Estimates, from a fitted model

# ML-estimated bulk modulus [GPa]; ML-estimated highest optical phonon frequency [cm-1]; ML-estimated volume per atom [Å³]
SeI4, 10 220 40
Zr1.95Ni2Sn1.05, 150 257 17.1
Pd5GaAs, 160 240 15.1
SrAg2Sb2, 52 157 26
Ti0.2Nb0.8H1.5, 160 1408 8.8
SrCe0.7La0.3O2.925, 100 623 16.0
AlZn2, 80 268 15.5
BAsS4, 18 699 22
GeBi6Se10 (space group R-3m), 45 186 28
CaMg1.6Sb0.4, 34 264 28
SrGa2P2Se7 (space group No. 155), 30 443 26
BaRu2Hf9 (space group No. 191), 90 213 22
NdPBi (space group F-43m), 65 268 27
Er0.71Y0.29, 43 138 31
Y3Al3N2O14, 110 1339 11.6
Nd3P6N13, 150 1236 11.7